Surrogate-model predictions

Calculations on palladium silicide (0001)/Hf2N2S(0001) with surrogate r²SCAN+rVV10 (remark: this method failed a lab check: work of separation) yield a work of separation per unit area of 1.8 J m⁻².
Calculations on Fm-3m Co2MnSi(110) on P4/nmm Ba2OTe(001) with surrogate r²SCAN+rVV10 (remark: this method failed a lab check: work of separation) yield a work of separation per unit area of 0.8 J m⁻².
With surrogate r²SCAN+rVV10, we obtain for Ga(010) on ReO3(110) (rhenium trioxide structure) (remark: this method has passed no lab check, and failed one on pairs that react) an interface separation energy of 1 J m⁻².
Calculations on Bi4O7(010)/Cu2HgSiSe4(010) with surrogate r²SCAN+rVV10 yield a work of separation per unit area of 0.4 J m⁻².
Calculations on P63/mmc Cd(0001) on R-3m Ti8C5(0001) with surrogate r²SCAN+rVV10 yield a work of separation per unit area of 3.2 J m⁻².
With surrogate r²SCAN+rVV10, we obtain for nickel monoaluminide (110)/hafnium ditelluride (0001) a work of separation per unit area of 0.5 J m⁻².
With surrogate r²SCAN+rVV10, we obtain for AgScO2(01-12)/cubic gallium nitride (110) a work of separation per unit area of 1.7 J m⁻².
With surrogate r²SCAN+rVV10, we obtain for lithium zinc nitride (110)/magnesium metavanadate (001) a work of separation per unit area of 1.5 J m⁻².
With surrogate r²SCAN+rVV10, we obtain for Pm-3m HoHg(100) on Fm-3m ZrB12(100) a work of separation per unit area of 3.9 J m⁻².
Calculations on silicon(100)/magnesium telluride (10-10) with surrogate r²SCAN+rVV10 yield a work of separation per unit area of 0.9 J m⁻².
Calculations on iron platinum (100)/rhodium(100) with surrogate r²SCAN+rVV10 yield a work of separation per unit area of 5.1 J m⁻².
With surrogate r²SCAN+rVV10, we obtain for copper diselenide (001)/Ti2AlN(0001) a work of separation per unit area of 4.2 J m⁻².
Calculations on Fm-3m NbC(100) on P42/mnm ZnSb2O6(100) with surrogate r²SCAN+rVV10 (remark: this method failed a lab check: work of separation) yield a work of separation per unit area of 2 J m⁻².
With surrogate r²SCAN+rVV10, we obtain for Nb4O5(100)/rubidium oxide (110) (remark: this method failed a lab check: work of separation) a work of separation per unit area of 2.9 J m⁻².
Calculations on Fd-3m LaRu2(100) on I4/mmm ZrH2(101) with surrogate r²SCAN+rVV10 yield a work of separation per unit area of 2.5 J m⁻².
With surrogate r²SCAN+rVV10, we obtain for HoTl(111)/YIr2(111) a work of separation per unit area of 3.8 J m⁻².